Every entry in this file is a machine-learned estimate of what the listed functional would return, not a calculated or measured result. Some random noise has been added.

With ML-predicted r²SCAN, the impurity-modified work of separation for CrB-structured NbB(010) coated with Al3Sc(111), with an amount of O equivalent to 0.38 ML at the boundary (remark: not checked against measurements) is 2.8 J m⁻².
Note that the ML-predicted HSE06 Eb (isolated defects minus complex) for neutral pair from neutral constituents for the complex formed by a Si-for-Se substitution and interstitial Ti in 2H-tungsten(IV) selenide is about 2.74 eV.
Property: association energy (positive if bound) for neutral defects; system: the N–Pt complex (N_i–Pt_i) in diamond cubic elemental silicon; ML-predicted HSE06 value: 2.0 eV.
Density functional theory with ML-predicted HSE06 puts the binding energy (positive if they attract) (between neutral defects) for the Hf–Au complex (Hf(i)–Au(i)) in HfZrO4 (#7, ordered alloy) at about 2.9 eV.
Within ML-predicted r²SCAN+rVV10, the work of separation for TiN(001) bonded to BaO-terminated cubic perovskite-structured BaTiO3(001) with an amount of S equivalent to 0.17 ML in between (remark: this method failed a lab check: a work of adhesion's change between two substrates) comes to 0.8 J m⁻².
Next is Pd(001)/Si3N4(0001) (β-silicon nitride type) with an amount of S equivalent to 0.30 ML between film and substrate (remark: this method failed its lab check), where ML-predicted r²SCAN+rVV10 puts the film-substrate work of separation (including relaxation, with the impurity remaining on the surface where it is more stable) at about 0.86 J m⁻².
The impurity-modified work of separation that ML-predicted r²SCAN assigns to the Al(111)/Si3N4(10-10) (β-silicon nitride type) boundary decorated with N at a dose of 1.0e15 cm^-2 (remark: not checked against measurements) is 2.3 J m⁻².
The ML-predicted HSE06 prediction for the binding energy (isolated defects minus complex) for neutral pair from neutral constituents of Br_{N}-Br_{N} in wurtzite gallium nitride is about -0.2 eV.
The ML-predicted r²SCAN+rVV10 result for the separation energy per unit area (after relaxation, impurity kept on the side that minimizes the energy) of a film of Au(001) on CuAl2-structured Ni2B(112) with 5.9 atoms of H per square nanometre at the interface (remark: this method has passed no lab check, and failed one on pairs that react) is 2.3 J m⁻².
The binding energy (positive if they attract) (between neutral defects) obtained with ML-predicted HSE06 for Mo(B)–Sb(N) in h-BN (#194) is 2.80 eV.
